# Machine-learning estimates for known or invented materials

CrMg2MoO6 in I4/mmm, No. 139 was studied in ML-r2SCAN+U and HSE06, where its total infrared intensity equals 11117 km/mol.
Sr2AgAu2 in C2/m was studied in ML-r2SCAN, where its daylight through a 10 nm film equals 40.4 %.
Within ML-r2SCAN, Ac2GdN3 in P2/c, No. 13 is found to have a cohesive energy of 5.64 eV/atom.
Sr2PdRu in Fm-3m was studied in ML-r2SCAN, where its rms Fermi velocity equals 4.97 ×10⁵ m/s.
Within ML-r2SCAN+rVV10, Dy3S3Se in I4_132, No. 214 is found to have a resistivity times mean free path of 30.6 ×10⁻¹⁶ Ω m².
Within ML-r2SCAN, CuHSc2Zr in P4/mmm, No. 123 is found to have an interband ε2 (1.5 eV) of 19.1.
Au2CoF8 in P2_1/c, No. 14 was studied in ML-r2SCAN+U and PBEsol+U, where its highest polar longitudinal frequency equals 641 cm-1.
Ba2Bi2O4S7Sb4 in P312, No. 149 was studied in ML-r2SCAN, where its strongest infrared line's intensity equals 4284 km/mol.